Estimated by a model fitted to DFT

1. polar orthorhombic HfO2 [Pca2_1], interstitial iron (Fe_{i}) diffusion, q=+1: ML-predicted r2SCAN migration barrier 2.14 eV
2. α-quartz SiO2, silicon-site lutetium next to an interstitial potassium atom (Lu_{Si}–K_{i}): estimated HSE06 (remark: shallow levels aren't counted) charge-state transition level (0/2-) referenced to the VBM 7.32 eV
3. theta-Al2O3 [C2/m], Hf on Al's site next to La on Al's site: ML-estimated HSE06 E_b (Hf_{Al}⁻ + La_{Al}⁰ → (Hf_{Al}-La_{Al})⁻, positive if bound) 0.56 eV